amorphous 80.6Bi2O3-14.8MgO-4.6K2O (mol%) was studied in ML-r2SCAN+rVV10 (remark: a learned potential made the glass), where its energy of formation from the elements equals -1.37 eV atom⁻¹.